Estimates, from a fitted model

For each compound: ML-estimated lattice constant a [nm]; ML-estimated hardness [GPa]; ML-estimated formation enthalpy per atom [eV/atom]; ML-estimated coefficient of thermal expansion [×10⁻⁶ K⁻¹]; ML-estimated volume modulus [GPa]
rhombohedral Fe2V6Ba3H6O18 (R-3) = 0.634, 5.6, -2.25, 12.1, 76
Ta20.3Sn0.1Ru5.7Ge3.9 (P42/mnm) = 0.678, 10.7, -0.34, 7.0, 247
tetragonal ZnMg2O2Cl2 (I4/mmm) = 0.3640, 3.39, -2.40, 15.1, 79
hexagonal Nb2P0.57As0.43C (P63/mmc) = 0.3293, 6.6, -0.81, 7.7, 224
cubic Ir4AuNd (F-43m) = 0.697, 6.1, -0.36, 7.7, 221
rhombohedral B6P0.9As0.1 (R-3m) = 0.646, 30.6, -0.36, 5.4, 178
trigonal CuCdErAs2 (P-3m1) = 0.4204, 3.43, -0.71, 12.4, 69
tetragonal Ru4MnPAl2 (I4/mcm) = 0.709, 9.4, -0.58, 9.5, 229